tetragonal In2Pd5Sm in I4/mmm, #139 was studied in ML-r2SCAN meta-GGA, where its ρ(300 K) equals 12.2 μΩ cm.
the interface between crystalline TiHfC2 and HfO2, with 4.5 O/nm² at the interface was studied in ML-r2SCAN meta-GGA (remark: a learned potential made the glass; this method failed a lab check), where its gate electrode EWF equals 3.54 eV.
Within ML-r²SCAN+U, tetragonal CuMg3O4(114) in I4/mmm, #139 is found to have a specific surface energy of 1.16 J m⁻².
amorphous Zr78Te12Ti6Nb4 oxide was studied in ML-r²SCAN with HSE06's shift (remark: a learned potential made the glass; this method failed a lab check), where its estimated Tauc band gap equals 4.25 eV.
Te migration by the vacancy mechanism in NaSmTe2 in P1 (charge: -2, path: the easiest) was studied in ML-r²SCAN+rVV10 on a learned potential's paths, where its E_mig equals 1.44 eV.
a stack of two SnBr2 monolayers was studied in ML-r²SCAN+rVV10 (remark: this method failed a lab check), where its W_sep equals 0.208 J m⁻².
KLaTe2 in R-3m was studied in ML-r2SCAN meta-GGA, where its average lattice thermal conductivity κL at 300 K without isotope scattering (Boltzmann transport equation, r2SCAN) equals 2.66 W/(m·K).
orthorhombic TiCu2O3 in Pccm, #49 was studied in ML-r²SCAN+U and HSE06, where its electronic dielectric constant equals 5.77.